Compound  Space group  Theory  Result
TeAu5Zn4  P4/mmm  ML-r²SCAN  Drude plasma energy ħΩ_p 6.67 eV
V12MnGa3  Pmmm  ML-r²SCAN  Drude plasma energy ħΩ_p 2.20 eV
Ca3CrAs3  P63/m  ML-r²SCAN  Drude plasma energy ħΩ_p 1.19 eV
Ba2Au2Zn3  C2/m  ML-r²SCAN  Drude plasma energy ħΩ_p 3.87 eV
RhPt4  C2/m  ML-r²SCAN  Drude plasma energy ħΩ_p 6.86 eV
MgTaV2  P4/mmm  ML-r²SCAN  Drude plasma energy ħΩ_p 2.72 eV
Sr6Ni2RuO12  C2/m  ML-r²SCAN+U  Drude plasma energy ħΩ_p 1.07 eV
V4FeIr5  P4/mmm  ML-r²SCAN  ħω_p (r²SCAN) 5.31 eV